# Neural-network predictions (not calculations)

[ML-r2SCAN] BaGe4O9 in P-6c2: average electron effective mass = 0.39 m_0
[ML-r2SCAN] (101)-oriented PdSc surface in P4/nmm: surface formation energy = 1.46 J m-2
[an ML model of a dielectric-dependent hybrid + spin-orbit coupling] YAlxLu1−xO3 (x = 0.25)/PbTiO3 interface grown on SrTiO3(001) (remark: this method failed a lab check): conduction band step from the first layer to the second layer = -3.31 eV
[ML-HSE06] KLiZrCl6 in P-31c: predicted band gap = 5.15 eV
[an ML model of a dielectric-dependent hybrid + spin-orbit coupling] BaSnxGe1−xO3 (x = 0.5)/BaSnO3 interface grown on CaZr0.5Sn0.5O3(001) (remark: this method failed a lab check): valence band step from the second layer to the first layer = 0.44 eV
[ML-r2SCAN] Th2TaVN6 in P21/c: formation energy from the elements = -1.56 eV per atom
[an ML model of a learned potential] amorphous As85Ti15 oxide: ρ_mass = 3.62 g/cc
[ML-HSE06] (11-1)-oriented AgGeTaO5 surface in C2/c, from the bulk band edges: E_vac − E_VBM = 7.55 eV
[ML-HSE06] B4Sb3P in P-43m, (210) surface, from the bulk band edges: E_vac − E_VBM = 4.75 eV
[ML-HSE06] La8Mn8VSi7O32 in Cm: predicted band gap = 2.49 eV
[ML-r2SCAN] La2Pd2O5 in P42/m: static dielectric constant ε0 = 17.4
[ML-r2SCAN] CuAl2Te3S in P1: plasma frequency ωp = 2.13 eV